Surrogate-model predictions for known or invented materials (not first-principles results):

With ML-r2SCAN+rVV10, we obtain for monolayer GaSe in contact with Ta₂Se an unrelaxed W_sep of 0.28 J/m^2.
With ML-r2SCAN, we obtain for Fe₂(SeS₃)₃ (P2₁/c) a shear elastic modulus of 9.6 GPa.
With ML-r2SCAN, we obtain for GeAs₂O₆ (Pmna) a bulk modulus B of 50.5 GPa.
Calculations on amorphous Y44Sc34Si22 oxide with ML-r2SCAN (remark: a learned potential made the glass) yield a formation energy per atom (ΔEf) of -3.47 eV per atom.
With ML-r2SCAN+rVV10, we obtain for the (10-13) surface of Na3Li6EuP4 (P3c1) a valence band maximum below the vacuum level of 2.98 eV.
Calculations on Bi₈Sb₇AsO₃₂ (P-1) with ML-r2SCAN yield a static dielectric constant κ of 27.7.
Calculations on Pm-3m LaAlO3(110) on Pnma NaMgF3(001) with ML-r2SCAN+rVV10 with HSE06 band edges yield a ΔEv (LaAlO₃ relative to NaMgF₃) of 3.34 eV.
With ML-HSE06, we obtain for C₆H₁₂Hf₂O₅ (C2/c) an estimated band gap of 5.70 eV.
Calculations on Ta₂₂Ti₄.₅Ge₃.₃O₇₀.₃ glass with ML-r2SCAN (remark: a learned potential made the glass) yield a static dielectric constant ε0 of 18.1.
With ML-r2SCAN, we obtain for LaY3TaNi2B26 (Pmma) a bulk modulus B of 203 GPa.
Calculations on Fe3CuC (R-3m) with ML-r2SCAN (remark: without LO-TO splitting) yield a highest Γ-point phonon frequency of 725 cm^-1.
Calculations on Co₂Bi (P4/nmm) with ML-r2SCAN yield a plasma energy of 4.69 eV.